Surrogate-model predictions

zinc-blende CdTe in F-43m, Hf on Cd's site next to W on Cd's site | ML-estimated HSE (remark: shallow levels aren't counted) | transition level below conduction band (+4/+3) 1.41 eV
h-boron nitride, titanium-on-boron substitution adjacent to a germanium-on-boron substitution | ML-estimated HSE (remark: shallow levels aren't counted) | transition level below conduction band (-1/-2) 0.27 eV
ferroelectric orthorhombic hafnium oxide, tungsten-on-hafnium substitution adjacent to a sulfur-on-oxygen substitution | ML-predicted HSE (remark: shallow levels aren't counted) | transition level below conduction band (+2/+1) 2.96 eV
disilicon dinitride oxide in Cmc21, zirconium-on-silicon substitution adjacent to a carbon-on-nitrogen substitution | ML-predicted HSE (remark: shallow levels aren't counted) | transition level below conduction band (+2/+1) 6.54 eV
zinc-blende GaAs in F-43m, P on As's site next to a vacancy of Ga | ML-estimated HSE (remark: shallow levels aren't counted) | transition level below conduction band (-1/-2) 0.8 eV
wurtzite zinc oxide in P63mc, carbon in an interstitial position adjacent to a bromine-on-oxygen substitution | estimated HSE (remark: shallow levels aren't counted) | transition level below conduction band (+2/+1) 1.33 eV
monoclinic zirconia in P21/c, sulfur-on-oxygen substitution adjacent to a nitrogen-on-oxygen substitution | ML-predicted HSE (remark: shallow levels aren't counted) | transition level below conduction band (+1/-1) 2.41 eV
wurtzite gallium nitride in P63mc, titanium-on-gallium substitution adjacent to a cadmium-on-gallium substitution | ML-HSE (remark: shallow levels aren't counted) | transition level below conduction band (+1/0) 3.14 eV
alpha-quartz germanium dioxide in P3121, tantalum-on-germanium substitution adjacent to a hafnium-on-germanium substitution | estimated HSE (remark: shallow levels aren't counted) | transition level below conduction band (+1/0) 0.51 eV
wurtzite BeO in P63mc, C on O's site next to interstitial Co | estimated HSE (remark: shallow levels aren't counted) | transition level below conduction band (+2/+1) 7.03 eV
alpha-alumina in R-3c, oxygen vacancy adjacent to a rhenium-on-aluminum substitution | surrogate HSE (remark: shallow levels aren't counted) | transition level below conduction band (+4/+3) 6.14 eV
alpha-quartz silica in P3221, iron in an interstitial position adjacent to a boron-on-silicon substitution | estimated HSE (remark: shallow levels aren't counted) | transition level below conduction band (+1/0) 4.64 eV